Machine-learning estimates, not calculations

We ran surrogate HSE06 on the 1NN complex of Fe substituting for Al with C on the La sublattice in rhombohedral LaAlO3 and found that its binding energy with pair and constituents neutral is 1.11 eV.